Estimates for ideal, clean interfaces

{"compound": "orthorhombic InBr(010) with a cubic ZrN(100) overlayer", "method": "ML-r2SCAN+rVV10", "remark": "this method failed a lab check: work of separation", "work of separation [J/m²]": 1}
{"compound": "Fm-3m Cu(111) on Pnma Co2Si(101)", "method": "ML-r2SCAN+rVV10", "work of separation [J/m²]": 3.8}